Surrogate-model predictions

Task: estimate the surrogate r2SCAN+rVV10 result for a hexagonal GaS(0001)/orthorhombic Ba2PdF6(100) stack.
Answer: W_sep 0.17 J/m²

Q: What does surrogate r2SCAN+rVV10 give for a fcc Co(111)/C49 ZrSi2(021) stack?
A: The W_sep is 3.5 J/m².